These calculated values have been blurred a little, so none is exact.

Density functional theory with approximate r²SCAN with HSE06 band edges puts the hole barrier for Pt2Si on Si(110), with segregated Cl (remark: this method failed its lab check) at 0.38 eV.
[approximate r²SCAN+rVV10 with HSE06 band edges] The hole barrier for P213 PtAl(111) on P-3m1 CaO2H2(0001) (remark: this method failed a lab check: a barrier's change between two metals on one substrate) is about 3.8 eV.
Evaluating the hole barrier for Ti3SiC2 on AlGaN2(0001) (remark: this method failed its lab check) with approximate r²SCAN with HSE06 band edges gives 2.03 eV.
The approximate r²SCAN with HSE06 band edges value of the hole barrier for Lu3Sn on amorphous SiO2 (remark: a learned potential made the glass; doubtful) is about 5.38 eV.
Going by approximate r²SCAN with hybrid band edges, the hole barrier for an a-Ga0.7La0.3O1.5/GaN stack (remark: a learned potential made the glass) should be about 0.43 eV.
At the approximate r²SCAN+rVV10 with HSE06 band edges level, the hole barrier for I4/mcm CuAl2(211) on R-3m B6As(10-11) (remark: this method failed a lab check: a barrier's change between two metals on one substrate) is about 2.18 eV.
Applied to largely disordered Ba3Al/a-HfSiO4, with 4.5 interfacial O atoms per nm² (remark: a learned potential made the glass; doubtful), approximate r²SCAN with HSE06 band edges gives the hole barrier as about 4.82 eV.
Using approximate r²SCAN with HSE06 band edges, we find that the hole barrier for TaNi2Ga on 6H-SiC(0001) (remark: this method failed its lab check) is about 1.7 eV.
At the approximate r²SCAN with HSE06 band edges level, the hole barrier for an IrGa contact on Ge (111) (remark: this method failed its lab check) is about -0.2 eV.
Here the hole barrier for Pt (100) [Fm-3m] deposited on PdSe2 (001) [Pbca] (remark: this method failed a lab check: a barrier's change between two metals on one substrate) is given by approximate r²SCAN+rVV10 with HSE06 band edges as about 0.0 eV.
At the approximate r²SCAN with HSE06 band edges level, the hole barrier for Zn on AlGaSb2(001) (remark: this method failed a lab check: a barrier's change between two contacts on one III–V crystal; this method failed a lab check: a barrier's change between two nitrides or other such compounds on Si or Ge) is about 0.32 eV.
The approximate r²SCAN+rVV10 with HSE06 band edges result for the hole barrier of I4/mmm NbPd3(001) on Pnma Na2S5(011) (remark: this method failed a lab check: a barrier's change between two metals on one substrate) is about 0.2 eV.
The hole barrier for I4/mmm La2BiO2(103) on P-4m2 AlInP2(100) [zincblende (110)] (remark: this method failed a lab check: a barrier's change between two metals on one substrate), according to approximate r²SCAN+rVV10 with HSE06 band edges, is 1.3 eV.
